{"compound": "CaO", "space_group": "Fm-3m", "system": "Ca migration by the interstitial mechanism, charge: 2, path: the easiest", "method": "ML-HSE06 on a learned potential's paths", "E_mig [eV]": 0.8}
{"compound": "Ir3Si4Ga", "space_group": "P4/mmm, no. 123", "method": "ML-DFT (r2SCAN)", "bulk modulus B [GPa]": 207}
{"compound": "nickel(001) coating on sodium tantalate (120)", "method": "ML-r2SCAN+rVV10 with HSE06 band edges", "Schottky barrier height for electrons [eV]": 0.4}
{"compound": "Nb3Fe in contact with hafnium oxide", "method": "ML-DFT (r2SCAN)", "remark": "a learned potential made the glass", "unrelaxed work of separation [J/m²]": 3.1}
{"compound": "HgZnTe (Hg fraction 0.5)/Hg0.375Cd0.625Se0.5625Te0.4375 interface on CdTe(001)", "method": "ML-HSE06 + spin-orbit coupling", "remark": "this method failed a lab check", "conduction-band offset (Hg0.375Cd0.625Se0.5625Te0.4375 minus Hg0.5Zn0.5Te) [eV]": -0.4}
{"compound": "Sr2Ir2Cu", "space_group": "P4bm, no. 100", "method": "ML-DFT (r2SCAN)", "formation energy from the elements [eV per atom]": -0.2}
{"compound": "O-form P2O5", "system": "(110) face, from the bulk band edges", "method": "ML-DFT (r2SCAN)", "ionization energy [eV]": 11.0}
{"compound": "W11Al4", "space_group": "P42/mnm, no. 136", "system": "(100) face", "method": "ML-RPBE", "E_ads of CH3 (RPBE) [eV]": 0.1}
{"compound": "ScIn3 on AlP(001)", "method": "ML-DFT (r2SCAN)", "specific interface energy γi [J/m²]": 0.5}
{"compound": "Sc6Zn7", "space_group": "R-3m", "system": "(11-20) surface", "method": "ML-DFT (r2SCAN)", "WF [eV]": 3.8}
{"compound": "TlPo2", "space_group": "I-42d, no. 122", "method": "ML-r2SCAN+rVV10", "predicted E_gap [eV]": 0.0}
{"compound": "Ni2IrCu", "space_group": "Cmmm, no. 65", "system": "(201) face", "method": "ML-DFT (r2SCAN)", "WF [eV]": 5.0}
{"compound": "ZrWC2", "space_group": "P63/mmc, no. 194", "method": "ML-DFT (PBEsol)", "formation energy from the elements [eV per atom]": -0.6}
{"compound": "amorphous Al55Mo45 oxynitride with 18% N", "method": "ML-r2SCAN+rVV10", "remark": "a learned potential made the glass", "formation energy [eV per atom]": -2.5}
{"compound": "La4Y2Al2Zn4W", "space_group": "Cmcm, no. 63", "method": "ML-DFT (PBEsol)", "formation energy from the elements [eV per atom]": -0.2}
{"compound": "a-SiO2/(Ge,Pm)Ox/a-HfO2 (Ge:Pm = 50:50 in the interlayer)", "method": "ML-DFT (r2SCAN)", "remark": "a learned potential made the glass; this method failed a lab check; the HfO2 is largely crystalline", "Vt shift [V]": -0.29}
{"compound": "a-Y–Zr–Al–O (13.5 at.% Y, 12.4 at.% Zr, 11.6 at.% Al and 62.5 at.% O)", "method": "ML-r2SCAN+rVV10", "remark": "a learned potential made the glass", "formation energy [eV per atom]": -3.6}
{"compound": "V3B2 on CdSe(0001)", "method": "ML-r2SCAN with HSE06 band edges", "remark": "this method failed a lab check", "Schottky barrier height for electrons [eV]": -0.5}
{"compound": "ordered Ge0.5Si0.5O2", "space_group": "P3121, no. 152", "system": "vanadium-for-germanium substitution", "method": "ML-r2SCAN with HSE06 band edges", "remark": "further charges may be stable", "acceptor level (0/-) above Ev [eV]": 5.1}
{"compound": "hafnium nitride (100)/1L lead iodide", "method": "ML-r2SCAN+rVV10", "unrelaxed work of separation W_sep [J/m²]": 1.7}
{"compound": "Gd2WO4", "space_group": "P-3m1, no. 164", "method": "ML-DFT (r2SCAN)", "ε_elec from r2SCAN": 6.5}
{"compound": "Ba4In11Pd3PtAu2", "space_group": "R3m", "method": "ML-r2SCAN+rVV10", "formation energy from the elements [eV per atom]": -0.6}
{"compound": "SrLaTeSe", "space_group": "P3, no. 143", "method": "ML-r2SCAN+rVV10", "modulus of rigidity (G) [GPa]": 29}
{"compound": "Ba2MnPt3Sb4", "space_group": "P-4m2, no. 115", "method": "ML-r2SCAN+rVV10", "bulk modulus B [GPa]": 87}